PtSiS4 (P2/m, no. 10); ML-r2SCAN+rVV10; effective mass of holes 0.97 m_0
PrTi14Nb3Al20Sn (P4/n, no. 85); ML-DFT (r2SCAN); plasma frequency ω_p 2.34 eV
Sr6La3Cu3MoN10 (P-1, no. 2); ML-hybrid DFT (HSE06); electronic dielectric constant 6.50
LiEu3SiO4Cl3 (Pmna, no. 53); ML-hybrid DFT (HSE06); predicted energy gap 2.92 eV
Y2Co15Ni2 (C2/m, no. 12); ML-DFT (r2SCAN); plasma frequency ω_p 3.67 eV
β-AlScO3/β-Al1.25In0.25Ga0.5O3 on β-Al1.5Ga0.5O3(010); an ML model of a dielectric-dependent hybrid + spin-orbit coupling (remark: this method failed a lab check); conduction band step from β-AlScO3 to β-Al1.25In0.25Ga0.5O3 -1.19 eV
Rb3ReH8 (C2/m); ML-DFT (r2SCAN); effective mass of holes 14.2 m_0
magnesium wolframate (MgWO4) (C2/m, no. 12), interstitial Pt atom (Pt_i); an ML model of the study of a defect (r2SCAN, against HSE06's band edges) (remark: further charges may be stable); defect formation enthalpy at mid-gap E_F under the growth conditions most favourable to the defect 3.28 eV
GeInSe (C2/m, no. 12), (100) facet; an ML model of the study of adsorption in HSE06 (starting from r2SCAN+rVV10's structures); ΔE_H* (HSE06) 1.30 eV
Hf2Te (100) [C2/m] on AlSb (111)B [F-43m], fit 3; ML-r2SCAN+rVV10 with HSE06 band edges (remark: this method failed a lab check); n-type Schottky barrier 1.01 eV
amorphous Si74La21Zn5 oxynitride with 67% N; ML-DFT (r2SCAN) (remark: a learned potential made the glass); low-frequency dielectric constant 12.4
YSc3O6 (R3, no. 146), migration of the Sc vacancy, ion charge: 2, path: the easiest; ML-r2SCAN+rVV10 on a learned potential's paths; migration energy ΔE_m 2.31 eV
strontium lutetium oxide (SrLu2O4) (Pnma, no. 62), (100) facet, from the bulk band edges; ML-DFT (r2SCAN); valence band maximum below the vacuum level 3.62 eV
CaRh2O4 (Cmcm, no. 63); ML-DFT (r2SCAN) (remark: without LO-TO splitting); highest optical phonon frequency at Γ 639 cm-1
YSc3Ag4Sn4S12 (P-1, no. 2); ML-r2SCAN+rVV10; electron band mass 0.78 m_0
Dy4MgS7 (C2/m, no. 12); ML-r2SCAN+rVV10; enthalpy of formation -2.29 eV atom⁻¹